| formula | space group | method | reflectance at a wavelength of 450 nm [%] |
|---|---|---|---|
| Ti5Mn6InAg6Mo | #71 | ML-DFT-r2SCAN | 51.1 |
| Rb14U7Ni17S30 | Cmcm | ML-DFT-r2SCAN | 23.2 |
| La3Zn6Ga3IrPt2 | #123 | ML-DFT-r2SCAN | 49.7 |
| BaLaGa4 | #63 | ML-DFT-r2SCAN | 53.7 |
| YPdNi | P-62m | ML-DFT-r2SCAN | 53.8 |
| Sr3ScIn | C2/m | ML-DFT-r2SCAN | 48.8 |
| BaMg2IrZn | #123 | ML-DFT-r2SCAN | 39.2 |
| Mn2AuS4 | Fd-3m | ML-DFT-r2SCAN | 36.7 |
| B3VIn2 | P-3m1 | ML-DFT-r2SCAN | 56.9 |
| Ni5InC | #123 | ML-DFT-r2SCAN | 49.2 |
| CaCu6Ga6 | #71 | ML-DFT-r2SCAN | 64.4 |
| ScZrIn2 | P4/mmm | ML-DFT-r2SCAN | 46.6 |
| PTiSn2Ge | #107 | ML-DFT-r2SCAN | 58.4 |
| Ti4NiHf5 | #60 | ML-DFT-r2SCAN | 52.0 |
| La4CdNi4GeC | #197 | ML-DFT-r2SCAN | 49.4 |
| Nb5In2Ga4Ni2 | #88 | ML-DFT-r2SCAN | 50.1 |
| AgCd2GaSe2S2 | #6 | ML-r²SCAN+rVV10 | 23.4 |
| ZnSbPdRu2 | Pmm2 | ML-DFT-r2SCAN | 52.2 |
| Hf3TaPbBi3 | #146 | ML-DFT-r2SCAN | 48.6 |
| Be6IrSb | #200 | ML-DFT-r2SCAN | 47.4 |
| YZr3Zn11Co3 | Fmmm | ML-DFT-r2SCAN | 53.2 |
| TiAl2S4 | #74 | ML-r²SCAN+rVV10 | 19.4 |
| Cu4As2PN | #10 | ML-DFT-r2SCAN | 44.6 |
| Sr4GaSi4 | #14 | ML-r²SCAN+rVV10 | 42.0 |